ML estimates:

When Cl$_3$PZn$_3$ (Pm) is calculated with ML-HSEsol (remark: without LO-TO splitting), the highest phonon wavenumber at q = 0 (without LO–TO splitting) is 431 1/cm.
When the Ga$_{0.875}$In$_{0.125}$Sb/In$_{0.125}$Al$_{0.875}$As$_{0.5}$Sb$_{0.5}$ heterojunction on GaSb(001) is calculated with ML-HSE06 + spin-orbit coupling (remark: this method failed a lab check), the electron barrier from In$_{0.125}$Ga$_{0.875}$Sb into In$_{0.125}$Al$_{0.875}$As$_{0.5}$Sb$_{0.5}$ is 0.29 eV.
When INbO$_9$SnV$_2$ (P4/n) is calculated with ML-r2SCAN+U+rVV10, the bulk modulus B$_0$ is 38.2 GPa.
We ran ML-r2SCAN+rVV10 on PdTe$_4$(101) (P2$_1$/m) and found that its workfunction is 4.84 eV.